Machine-learning estimates, not calculations

SrPd$_2$ (111) deposited on ZrIr$_3$ (100) / estimated r2SCAN+rVV10 / work of separation W$_{sep}$: 2.9 J m⁻²
CoGa (110) deposited on HfTe$_3$ (001) / estimated r2SCAN+rVV10 / work of separation W$_{sep}$: 1.6 J m⁻²
CuS$_2$ (100) deposited on FeAl$_3$Si$_2$ (001) / estimated r2SCAN+rVV10 / work of separation W$_{sep}$: 3.3 J m⁻²
RbCaF$_3$ (100) deposited on Ba$_2$PdF$_6$ (100) / estimated r2SCAN+rVV10 / work of separation W$_{sep}$: 0.9 J m⁻²
LaVO$_4$ (010) deposited on CaBr$_2$ (100) / estimated r2SCAN+rVV10 / work of separation W$_{sep}$: 0.6 J m⁻²
Cu$_3$Al (001) deposited on Ca$_2$Ge (100) / estimated r2SCAN+rVV10 (remark: this method failed a lab check: work of separation) / work of separation W$_{sep}$: 1.5 J m⁻²
C2/c GdNbO4(110) on Cmce KO(110) / estimated r2SCAN+rVV10 / work of separation W$_{sep}$: 1.3 J m⁻²
β-W (100) deposited on Hf$_2$N$_2$S (01$\bar{1}$1) / estimated r2SCAN+rVV10 (remark: this method failed a lab check: work of separation) / work of separation W$_{sep}$: 3 J m⁻²
Ni (100) deposited on cubic C (111) / estimated r2SCAN+rVV10 (remark: this method failed a lab check: work of separation) / work of separation W$_{sep}$: 4.6 J m⁻²
I4/mcm Nb5Si3(100) on I4/mmm MoSi2(001) / estimated r2SCAN+rVV10 / work of separation W$_{sep}$: 4 J m⁻²
monoclinic MoO$_2$ (100) deposited on Ba$_2$PCl (0001) / estimated r2SCAN+rVV10 (remark: this method failed a lab check: work of separation) / work of separation W$_{sep}$: 0.9 J m⁻²
LaPb$_3$ (110) deposited on Si (110) / estimated r2SCAN+rVV10 (remark: this method failed a lab check: work of separation) / work of separation W$_{sep}$: 1.9 J m⁻²